Properties predicted by machine learning for real and hypothetical materials (not first-principles results)

Calculations on the junction between Ga0.5625In0.4375P and Ga0.9375Al0.0625As grown on GaAs(001) with ML-HSE06 with spin–orbit coupling (remark: this method failed a lab check) yield a barrier height for holes going from the first layer to the second layer of -0.4 eV.